# ML estimates (not first-principles results)

compound, space group, case, theory, remark, result
CaYCrPd, F-43m, "Ca and Y on each other's sites, charge: 0", ML-r2SCAN meta-GGA, -, energy to exchange two nearby atoms -0.15 eV
Pd8TaTi2, C2/m, -, "an ML model of the bands' velocities (r2SCAN, with PBEsol's spin-orbit correction)", -, plasma energy in r2SCAN 2.61 eV
As5In7S3, Cc, -, ML-HSE06 hybrid DFT, -, estimated band gap 0.94 eV
AgRe2Ta(331) surface, Fm-3m, -, ML-DFT (PBEsol), -, work function 4.56 eV
Be2SnO4, Imma, "Sn on Be's site, in the growth that favours it most", ML-r2SCAN with HSE06 band edges, further charges may be stable, formation energy with Fermi level in mid gap 0.72 eV
Bi2O6Sr3, Pnnm, "missing oxygen atom, growth conditions most conducive to defect formation", ML-r2SCAN with HSE06 band edges, further charges may be stable, formation energy with Fermi level in mid gap 1.01 eV
La(111) on C-ended W2C(110) (ζ-Fe2N structure), -, -, ML-r2SCAN+rVV10, this method failed a lab check, work of separation 3.25 J/m²
Ru2SbV(105) surface, I4/mmm, -, ML-r2SCAN meta-GGA, -, work function 4.22 eV
B5Sc3Si(11-20) surface, R-3m, -, ML-r2SCAN meta-GGA, -, surface energy 2.25 J/m²
(NH4)2PaF7, P21/c, "(10-1) surface, from the bulk band edges", ML-HSE06 hybrid DFT, -, ionization potential 9.91 eV
BaMg2Sb2(10-11) [P-3m1]/HfO2(100) [P42/nmc] interface, -, -, ML-r2SCAN+rVV10 with HSE06 band edges, -, valence offset (film less substrate) 4.03 eV
"interface of AlxGa1−xAs (x = 0.125) with Al0.0625Ga0.9375As0.6875P0.3125, strained to GaAs (001)", -, -, ML-HSE06 + spin-orbit coupling, this method failed a lab check, electron barrier from the first layer into the second 0.12 eV